Surrogate-model predictions

Tc(0001)/KLaTe2(0001) / estimated r2SCAN+rVV10 (remark: this method failed a lab check: work of separation) / separation work 0.37 J/m2
Sr2Nb2O7(010)/Cu2GeSe3(010) / estimated r2SCAN+rVV10 / separation work 0.76 J/m2
YbHg(100)/Rb2PbCl6(100) / estimated r2SCAN+rVV10 (remark: this method failed a lab check: work of separation) / separation work 3.04 J/m2
Pt2Si(100)/Mo2N(001) / estimated r2SCAN+rVV10 / separation work 2.91 J/m2
CoGe2(110)/Re(10-10) / estimated r2SCAN+rVV10 / separation work 4.27 J/m2
ScAl3(100)/FeAs2(101) / estimated r2SCAN+rVV10 (remark: this method failed a lab check: work of separation) / separation work 2.78 J/m2
P63/mmc Zr(0001) on Fm-3m LaH2(110) / estimated r2SCAN+rVV10 / separation work 1.83 J/m2
ZnGa2O4(100)/KZnF3(110) / estimated r2SCAN+rVV10 / separation work 1.76 J/m2